Learned estimates of DFT results for materials that may not exist (not first-principles results).

compound; space group; case; theory; remark; result
Sr₃CaY₈O₁₆(1 1 0) slab; P1̄, triclinic; -; ML-r²SCAN; -; surface energy 1.11 J/m2
cubic Rh₂P (100)/orthorhombic Cs₂S (001), lattice match 2; -; -; ML-r2SCAN+rVV10; this method failed a lab check; work of separation 0.99 J/m²
amorphous silicon aluminum oxide (Al/(Si+Al) = 0.43); -; -; ML-r2SCAN+rVV10; a learned potential made the glass; Young's modulus 85 GPa
BaSr2O3; Immm; Mn on Ba's site, in the growth that favours it most; ML-r2SCAN with HSE06 band edges; further charges may be stable; formation energy with Fermi level in mid gap 0.89 eV
Lu₃Cr₂Se₂S₃O₂₀; Pbca, orthorhombic; -; ML-r2SCAN and r2SCAN+rVV10; -; static permittivity 8.0
TiBeCo₅Ir₃; Pmma, orthorhombic; -; ML-r²SCAN; -; mean linear thermal expansion at 300 K 9.4 ppm/K
MgCuIn₂(0 1 0) slab; Cmcm, orthorhombic; -; ML-r2SCAN+rVV10; -; work function 3.96 eV
Mg₃Pd₃Ga₂; Cmcm, orthorhombic; -; ML-r²SCAN; -; energy of formation -0.58 eV/atom